Output of a DFT surrogate for possibly hypothetical materials (not simulated directly):

[ML-r²SCAN+rVV10 with HSE06 band edges] tetragonal Ga2AsP(100) [zincblende (110)]/orthorhombic Ag3PS4(010) heterojunction: hole barrier from Ga2AsP into Ag3PS4 = 0.81 eV
[ML-r²SCAN+rVV10] RbSmTe2 (R-3m, no. 166), calculated at 300 K: lattice thermal conductivity without isotope scattering = 2.57 W/m·K
[ML-HSE06] C6H5K2RbS7 (P-1, no. 2), Cl-for-S substitution (remark: further charges may be stable): (+/0) charge transition level above the VBM = 1.42 eV
[ML-r²SCAN+rVV10 with HSE06 band edges] monolayer GaS on Mo(100) (remark: this method failed a lab check): Schottky barrier height for electrons = 1.46 eV
[ML-r²SCAN, from the Fermi surface] Yb2BiCdO6 (R-3, no. 148): average plasma frequency ω_p = 0.98 eV
[ML-r²SCAN] Pd3Zn2Si (Cmmm, no. 65): bare plasma frequency ω_pl = 6.56 eV
[ML-RPBE] NiCo3S4 (1 0 -1) surface (P1, no. 1): DFT (RPBE) adsorption energy for H* = 0.14 eV
[ML-r²SCAN with HSE06's shift] a-Zr11Te89 (at.%) (remark: a learned potential made the glass; this method failed a lab check): predicted optical gap E_opt from Tauc extrapolation = 0.62 eV